formula & symmetry & case & theory & remark & result \\
\hline
(010) SrVO$_3$ surface & P2$_1$/m, no. 11 & from the bulk band edges & ML-r²SCAN+U & - & E$_{vac}$ − E$_{VBM}$ 3.80 eV \\
(102) Zn$_4$Ga$_8$CoAu$_6$ surface & I4/mcm, no. 140 & - & ML-r2SCAN & - & surface energy per unit area 0.86 J/m2 \\
melt-quenched amorphous arsenic-tellurium-selenium (4 at.% As, 36 at.% Te and 60 at.% Se) & - & - & ML-r²SCAN+rVV10 & a learned potential made the glass & Young's modulus E 15.4 GPa \\
CeRh2Au & Fm-3m & - & ML-HSE06 & - & estimated band gap 0.00 eV \\
(201) CaSr$_3$Se$_4$ surface & Cmmm, no. 65 & - & ML-r²SCAN+rVV10 & - & surface energy per unit area 0.51 J/m2 \\
SrCaF & P4/nmm & (103) surface & ML-r2SCAN & - & surface energy per unit area 0.43 J/m2 \\
As in hcp Co at 750 K & - & - & ML-r2SCAN & - & free energy of solute segregation to grain boundaries -0.49 eV \\
Sc$_2$AsO & P6$_3$/mmc, no. 194 & - & ML-r2SCAN & - & bulk modulus K 125 GPa \\
BaTeS3 & Pnma & - & ML-r2SCAN & - & hole mass 1.24 mₑ \\
(116)-oriented MnTlVTe2S surface & #119 & - & ML-r2SCAN & - & E$_{vac}$ − E$_F$ 4.65 eV \\
ErCuS$_2$ & Pnma, no. 62 & Zr substituting for Er (Zr$_{Er}$) & ML-HSE06 & further charges may be stable; 4f levels left out & (+1/0) charge transition level above the VBM 1.80 eV \\
Ba$_2$CeC$_2$ & C2/m, no. 12 & - & ML-r²SCAN+rVV10 & - & ΔH$_f$ -0.07 eV per atom \\
(20$\bar{2}$1) PtAu$_{15}$ surface & P$\bar{6}$m2, no. 187 & - & ML-r2SCAN & - & surface energy per unit area 0.99 J/m2 \\
two-layer CrTaS$_4$ & - & - & ML-r²SCAN+rVV10 & this method failed a lab check & interlayer separation energy 0.322 J/m2 \\
amorphous Si69Zr17B9Mg5 oxide & - & - & ML-r²SCAN with HSE06's shift & a learned potential made the glass; this method failed a lab check & estimated Tauc gap 5.98 eV \\
Pa4SbTeAsSe & Imm2 & - & ML-r²SCAN+rVV10 & - & shear modulus μ 44.3 GPa \\